Neither calculated nor measured, every value below is a machine-learned model's estimate of what the named method would find. Some random noise has been added.

For Ba on Ge's site next to C on Ge's site in diamond-cubic Ge (Fd-3m), the E_bind (neutral pair from neutral constituents, positive if bound) expected from surrogate HSE06 is 1.3 eV.
Within the surrogate r²SCAN+rVV10 approximation, the film-substrate work of separation (including relaxation, with the impurity remaining on the surface where it is more stable) for Ir(111) deposited over N at 0.14 monolayer coverage on ZrO2(-111) (baddeleyite type) (remark: this method failed a lab check: a work of adhesion's change between two substrates) takes the value about 1.2 J/m².
In surrogate r²SCAN+rVV10, the relaxed work of separation associated with the Ba(110)/β-NaFeO2-structured MgSiN2(100) boundary decorated with an amount of N equivalent to 1.50 ML (remark: this method failed its lab check) is 0.9 J/m².
For a nickel–cobalt defect pair (Ni_i–Co_i) in alpha-Al2O3 (R-3c), the pairing energy for neutral pair from neutral constituents (positive = bound) at the surrogate HSE06 level of theory is about 0.81 eV.
For a film of Sn(100) on B-type pentoxide-structured Ta2O5(100) with an amount of Cl equivalent to 0.50 ML at the interface (remark: this method failed a lab check: a work of adhesion's change between two substrates), the relaxed adhesion energy (work per area to split the interface, minimized over which surface keeps the impurity) at the surrogate r²SCAN+rVV10 level of theory is 0.4 J/m².
Here the relaxed separation work for Sb(0001) in contact with Zr-ended aluminium diboride-structured ZrB2(0001) across an interface containing B at an areal density of 9.6 nm^-2 (remark: not checked against measurements) is given by surrogate r2SCAN as 1.4 J/m².
Question: For the AgMg(110)/TiSi-ended Mn5Si3-structured Ti5Si3(10-11) interface after the addition of 9.8e14 atoms/cm² of O (remark: not checked against measurements), what is the work of separation (relaxed, with the impurity staying on whichever surface gives the lower energy) in surrogate r2SCAN? Answer: about 1.6 J/m².
Next is Sn(100) on TaN(10-10) (tungsten carbide type) with 4.0 atoms of Cr per square nanometre trapped beneath the film (remark: this method has passed no lab check, and failed one on pairs that react), where surrogate r²SCAN+rVV10 puts the relaxed separation work (lower of the values for leaving the impurity on the film or on the substrate) at 1.66 J/m².
With surrogate r2SCAN, the relaxed film-substrate work of separation for the Pt(111)/wolframite-structured InTaO4(-111) interface with 1.1e15 atoms/cm² of P (remark: not checked against measurements) is 0.32 J/m².
The surrogate r2SCAN result for the segregation energy of interstitial N at the interface of SiGe(100) with an overlayer of Tl (remark: an idealized interface) is -1.8 eV.
